Surrogate-model predictions for known or invented materials (not simulated directly):

When I in Ru at 500 K is calculated with ML-r2SCAN, the ΔG_seg at grain boundaries is -1.46 eV. We ran ML-r2SCAN on S solute in Al at 550 K and found that its ΔG_seg at grain boundaries is -1.06 eV.